Estimated by a model fitted to DFT

When the Mn interstitial with Y occupying one Zn site as its nearest neighbour in wurtzite ZnO is calculated with surrogate HSE06 (remark: shallow levels aren't counted), the CBM-referenced depth of ε(+1/0) is 0.04 eV. When W substituting for Hf next to a Be interstitial in monoclinic HfO2 is calculated with ML-predicted HSE06 (remark: shallow levels aren't counted), the ε(-1/-2) referenced to the valence band edge is 5.23 eV. We ran ML-HSE06 on Al on Zn's site next to interstitial F in zinc-blende ZnSe (F-43m) and found that its binding energy for E_F pinned at the conduction band's bottom is 0.68 eV. When the V_C defect directly beside one P atom in place of a host C atom in 4H-SiC is calculated with ML-estimated HSE06 (remark: shallow levels aren't counted), the thermodynamic charge transition level (+3/+1) from the valence band is 1.09 eV. We ran estimated HSE06 on a complex of a Lu_Ga substitution and a S_As substitution in zinc-blende GaAs (F-43m) and found that its binding energy of the complex formed via Lu_Ga(0) + S_As(+1) → Lu_Ga–S_As(+1) is 0.3 eV. When a Re atom occupying a Ti site beside Hf replacing a Ti atom in anatase TiO2 is calculated with ML-estimated HSE06 (remark: shallow levels aren't counted), the (+2/+1) level measured from the valence band maximum is 3.04 eV. We ran ML-HSE06 on yttrium replacing a zirconium atom beside copper replacing a zirconium atom in HfZrO4 (Pc) (an ordered alloy) (remark: shallow levels aren't counted) and found that its -1/-2 level relative to the VBM is 1.39 eV. We ran estimated r2SCAN on vacancy-mediated Al diffusion in Nb (Im-3m) (bcc, on Nb's site, paired with a vacancy of Nb) and found that its migration energy is 1 eV. When interstitially diffusing Pd in charge state 0 in zinc-blende GaP is calculated with surrogate HSE06, the migration barrier is 0.46 eV. We ran ML-HSE06 on the Al-on-Ge substitution in the first coordination shell of Zn at a site normally held by Ge in diamond-cubic Ge (remark: shallow levels aren't counted) and found that its energy of the -1/-2 transition below the conduction band bottom is 0.47 eV. When a vacancy left by a missing O atom and Zn on the Si sublattice on neighbouring sites in quartz (SiO2) (P3221) is calculated with ML-estimated HSE06 (remark: shallow levels aren't counted), the thermodynamic charge transition level (+1/0) from the valence band is 1.65 eV. We ran surrogate HSE06 on one Be atom in place of a host Al atom next to Sr substituting for Al in α-Al2O3 (R-3c) and found that its pair binding energy for a Fermi level at mid-gap is -0.09 eV. When Se on N's site next to Ta on Ga's site in wurtzite GaN (P63mc) is calculated with ML-HSE06 (remark: shallow levels aren't counted), the thermodynamic charge transition level (+2/+1) from the valence band is 2.16 eV. When the 1NN complex of an interstitial N atom with one Mn atom in an interstitial position in diamond cubic Si (Fd-3m) is calculated with estimated HSE06, the neutral complex dissociation energy is 2.47 eV. We ran estimated HSE06 on Sb on Al's site next to Ti on Al's site in cubic AlAs (remark: shallow levels aren't counted) and found that its +1/0 level, VBM-referenced is 1.41 eV. When the S_O-V_O complex in wurtzite BeO (P63mc) is calculated with ML-estimated HSE06, the binding energy of the 0 complex is 0.47 eV. When the Te_O substitutional defect adjacent to the La_Si substitutional defect in hafnon, HfSiO4 is calculated with ML-predicted HSE06 (remark: shallow levels aren't counted), the thermodynamic +4/+3 level above the valence band is 0.5 eV. When a complex of Hf on the Al site and substitutional Si on the N sublattice in wurtzite AlN is calculated with surrogate HSE06 (remark: shallow levels aren't counted), the ε(0/-1) measured down from the conduction band edge is 0.28 eV. We ran ML-HSE06 on one Mn atom in place of a host Sc atom paired with a single Si atom replacing O at nearest-neighbour distance in cubic Sc2O3 (Ia-3) (remark: shallow levels aren't counted) and found that its ε(0/-1) − E_V is 3.62 eV. When a defect pair of C on the P site and vanadium in an interstitial position in zincblende InP (F$\bar{4}$3m) is calculated with ML-estimated HSE06 (remark: shallow levels aren't counted), the transition level above valence band (+1/0) is 1.01 eV. When the N-on-Te substitution next to the Ag-on-Cd substitution in zinc-blende CdTe is calculated with ML-predicted HSE06 (remark: shallow levels aren't counted), the -1/-2 level relative to the VBM is 0.51 eV. When the Mg-on-Zr substitution and substitutional Ba on the Zr site on neighbouring sites in monoclinic ZrO2 is calculated with surrogate HSE06, the defect-pair binding energy for Ba_Zr(-2) + Mg_Zr(-2) → Ba_Zr–Mg_Zr(-4) is -0.26 eV. We ran estimated HSE06 on the As_Ge-Ni_i complex in rutile GeO2 and found that its energy gain upon As_Ge(+1) + Ni_i(+1) → As_Ge–Ni_i(+2) is -0.38 eV. We ran ML-HSE06 on the Lu_Mo-V_S pair in 2H-MoS2 (remark: shallow levels aren't counted) and found that its location of ε(0/-1) above the valence band edge is 0.06 eV.